| Formula | Symmetry | Case | Method | Remark | Ionization energy [eV] |
|---|---|---|---|---|---|
| (210)-oriented CaAg$_{2}$Te$_{2}$ surface | Pnma | from the bulk band edges | ML-r²SCAN+rVV10 | - | 4.81 |
| (001)-oriented InGaO$_{3}$ surface | P$\bar{1}$ | from the bulk band edges | ML-DFT-HSE06 | - | 8.00 |
| (11$\bar{2}$3)-oriented CaMnTeO$_{6}$ surface | P$\bar{3}$1c | from the bulk band edges | ML-r²SCAN+U | - | 7.56 |
| PbGe2O6 | P42/mnm | (210) surface, from the bulk band edges | ML-DFT-HSE06 | - | 8.56 |
| LiGaGe2S2O4 | P63/mmc | (21-30) surface, from the bulk band edges | ML-DFT-HSE06 | - | 7.40 |
| (001)-oriented GaTa$_{3}$N$_{6}$ surface | P1 | from the bulk band edges | ML-DFT-HSE06 | - | 6.15 |
| (112)-oriented La$_{3}$NdY$_{4}$Ti$_{4}$O$_{20}$ surface | P4/mmm | from the bulk band edges | ML-DFT-r2SCAN | 4f levels left out | 5.73 |
| (10$\bar{1}$2)-oriented CaAgAs surface | P6$_{3}$/mmc | from the bulk band edges | ML-DFT-r2SCAN | - | 3.29 |
| MgBaO2 | R-3m | (11-20) surface, from the bulk band edges | ML-DFT-r2SCAN | - | 3.37 |
| InAs3S6 | P-1 | (011) surface, from the bulk band edges | ML-DFT-HSE06 | - | 6.27 |
| sodium nickel fluoride (NaNiF$_{3}$) | Cmcm | (010) surface plane, from the bulk band edges | ML-r²SCAN+U | - | 6.24 |
| (010)-oriented BaRhNbO$_{6}$ surface | C2 | from the bulk band edges | ML-DFT-r2SCAN | - | 5.29 |
| (100)-oriented C$_{4}$H$_{14}$F$_{2}$Rb$_{2}$O$_{10}$P$_{2}$U$_{2}$ surface | P$\bar{1}$ | from the bulk band edges | ML-r²SCAN+rVV10 | - | 6.33 |
| Hf6Mg2TeS16 | R-3m | (10-17) surface, from the bulk band edges | ML-DFT-HSE06 | - | 6.38 |
| As3Ge2O8Cl | Pnma | (110) surface, from the bulk band edges | ML-DFT-r2SCAN | - | 7.21 |
| (0001)-oriented SrGeIrPdO$_{8}$ surface | P$\bar{3}$1c | from the bulk band edges | ML-DFT-HSE06 | - | 4.67 |
| (112)-oriented SrLa$_{2}$FeS$_{5}$ surface | I4/mcm | from the bulk band edges | ML-DFT-r2SCAN | - | 4.55 |
| (001)-oriented RbPu(SO$_{4}$)$_{2}$ surface | P2/c | from the bulk band edges | ML-DFT-HSE06 | - | 6.36 |
| (102)-oriented CrHf$_{7}$Zr$_{8}$O$_{32}$ surface | I$\bar{4}$2m | from the bulk band edges | ML-r²SCAN+U | - | 6.39 |
| (111)-oriented Sr$_{4}$InRuO$_{8}$ surface | Cmmm | from the bulk band edges | ML-DFT-HSE06 | - | 4.93 |
| (11$\bar{2}$0)-oriented LaAgZnAs$_{2}$ surface | P3m1 | from the bulk band edges | ML-DFT-HSE06 | - | 4.06 |
| Sr2MgBiP | P21/m | (113) surface, from the bulk band edges | ML-r²SCAN+rVV10 | - | 3.59 |
| (100)-oriented KLu$_{2}$SiPS$_{5}$ surface | Cm | from the bulk band edges | ML-DFT-r2SCAN | - | 4.37 |
| Ba2Ca(ScO3)2 | C2/m | (010) surface, from the bulk band edges | ML-DFT-r2SCAN | - | 3.86 |
| ZrAs2O6F2 | P-3m1 | (0001) surface, from the bulk band edges | ML-DFT-HSE06 | - | 9.82 |
| SrY2Se4 | Pnma | (105) surface, from the bulk band edges | ML-DFT-HSE06 | - | 5.84 |
| CaTi2O5 | Pbam | (010) surface, from the bulk band edges | ML-DFT-r2SCAN | - | 7.63 |
| (001)-oriented ZnGa$_{2}$SiN$_{4}$ surface | I$\bar{4}$2m | from the bulk band edges | ML-DFT-HSE06 | - | 5.82 |
| (012)-oriented CsSn$_{2}$MoF$_{8}$ surface | P$\bar{1}$ | from the bulk band edges | ML-DFT-r2SCAN | - | 5.52 |
| (011)-oriented LiLa$_{2}$HSe$_{3}$ surface | Immm | from the bulk band edges | ML-DFT-HSE06 | - | 5.42 |
| CuMg2InP4 | I-42m | (101) surface, from the bulk band edges | ML-DFT-HSE06 | - | 4.98 |
| Ga2AlP3 | I-4m2 | (116) surface, from the bulk band edges | ML-DFT-r2SCAN | - | 5.65 |